At the ML-r2SCAN level, Sr<sub>4</sub>Ta<sub>2</sub>O<sub>9</sub> in No. 14 shows a clamped-ion dielectric permittivity ε(∞) of 3.85.